# Estimates from a network trained on simulations (not calculations)

When a film of Fe₄N(110) on CaTiSiO₅(100) is calculated with ML-r2SCAN+rVV10 with HSE06 band edges (remark: this method failed a lab check), the Schottky barrier height for electrons is 0.6 eV.
When a film of β-Co(100) on MgO(100), lattice match 2 is calculated with ML-r2SCAN+rVV10 with HSE06 band edges (remark: this method failed a lab check), the Schottky barrier height for electrons is 3.2 eV.
When a film of TiAl₃(112) on SrSb₂O₆(101̄1) is calculated with ML-r2SCAN+rVV10 with HSE06 band edges (remark: this method failed a lab check), the Schottky barrier height for electrons is 0.4 eV.
We ran ML-r2SCAN+rVV10 with HSE06 band edges on Fm-3m La(111) on F-43m InP(110) (remark: this method failed a lab check) and found that its Schottky barrier height for electrons is 0.3 eV.
When a film of Pt(100) on PbS(110) is calculated with ML-r2SCAN+rVV10 with HSE06 band edges (remark: this method failed a lab check), the Schottky barrier height for electrons is 0.0 eV.
We ran ML-r2SCAN+rVV10 with HSE06 band edges on a film of NdTe(100) on CdTe(110) (remark: this method failed a lab check; 4f levels left out) and found that its Schottky barrier height for electrons is 0.1 eV.
We ran ML-r2SCAN+rVV10 with HSE06 band edges on a film of CuAl₂(110) on cubic SrZrO₃(100) (remark: this method failed a lab check) and found that its Schottky barrier height for electrons is 1.0 eV.
When a film of YPd₃(111) on NaHF₂(011̄2) is calculated with ML-r2SCAN+rVV10 with HSE06 band edges (remark: this method failed a lab check), the Schottky barrier height for electrons is 2.0 eV.
We ran ML-r2SCAN+rVV10 with HSE06 band edges on Pm-3n Nb3Pt(111) on R-3m RbNdSe2(0001) (remark: this method failed a lab check; 4f levels left out) and found that its Schottky barrier height for electrons is 0.9 eV.
When a film of WN(0001) on Ga₂AsP(100) [zincblende (110)] is calculated with ML-r2SCAN+rVV10 with HSE06 band edges (remark: this method failed a lab check), the Schottky barrier height for electrons is 0.7 eV.
When a film of Ag₂F(101̄0) on GaF₃(011̄2) is calculated with ML-r2SCAN+rVV10 with HSE06 band edges (remark: this method failed a lab check), the Schottky barrier height for electrons is 1.0 eV.
We ran ML-r2SCAN+rVV10 with HSE06 band edges on Pm-3m LaPb3(111) on Cmcm AgCuS(100) (remark: this method failed a lab check) and found that its Schottky barrier height for electrons is 0.5 eV.